Estimates, from a fitted model

Columns: ML-estimated band gap energy [electronvolts]; ML-estimated enthalpy of formation [eV/atom]; ML-estimated average atomic volume [Å^3]; ML-estimated Debye temperature θ_D [K]
AsGeTe3: 0.64, -0.09, 29.3, 182
K₂ZnSb(SeH)Se₃: 2.19, -0.78, 27.3, 165
LiSb: 0.57, -0.44, 22.5, 217
Tm₀.₉Tb₀.₁V₂BiO₈: 2.65, -2.6, 13.60, 351
Ca₂CuO₂F₂: 2.21, -3.0, 12.54, 460
Mn₀.₁₂Zn₀.₈₈GeN₂ (Pna2₁): 2.80, -0.39, 11.66, 569
Sr1.99Ca0.01CuWO6: 2.40, -2.5, 12.35, 361
Al2TeO6: 4.95, -2.5, 9.53, 808
ZnSi₀.₆Sn₀.₄P₂: 1.93, -0.35, 20.5, 413
In₁.₈₈Sb₀.₁₁₂Te₀.₁₈S₂.₈₂ (P3̄m1): 2.07, -0.67, 23.7, 227
GaPS₀.₂O₃.₈: 6.27, -2.4, 13.65, 383
Te₀.₃W₀.₇O₃: 3.01, -1.8, 12.61, 406
Rb₂HfBr₆: 3.97, -1.9, 33.9, 130
GeCoSb (F4̄3m): 0.25, -0.17, 17.54, 365
In1.76Sb0.24Te3: 0.90, -0.36, 34.2, 155
La₅P₂Cl₃O₉: 5.18, -3.3, 16.96, 326